# Predictions of a model fitted to DFT for possibly hypothetical materials (not calculations)

[ML-r2SCAN+U shifted to the HSE06 gap] ZrV6O8 [I-42m]: c-axis refractive index at 589 nm = 2.60
[ML-r2SCAN shifted to the HSE06 gap + spin-orbit coupling] rhombohedral InAlTe2 [R3m]: c-axis refractive index at 589 nm = 3.51
[ML-r2SCAN+rVV10 shifted to the HSE06 gap] orthorhombic Ba2MgTe3 [Pnma]: c-axis refractive index at 589 nm = 2.64
[ML-r2SCAN shifted to the HSE06 gap] hexagonal Sr3AlN3 [P63/m]: c-axis refractive index at 589 nm = 2.59
[ML-r2SCAN+rVV10 shifted to the HSE06 gap] triclinic Bi7CoSb24S48 [P1]: c-axis refractive index at 589 nm = 3.56
[ML-r2SCAN shifted to the HSE06 gap] rhombohedral ZnInPS [R3m]: c-axis refractive index at 589 nm = 2.93
[ML-r2SCAN shifted to the HSE06 gap] PbSeO3 [Pnma]: c-axis refractive index at 589 nm = 2.19
[ML-r2SCAN shifted to the HSE06 gap] Li3Ag3As2S8 [P1]: c-axis refractive index at 589 nm = 2.54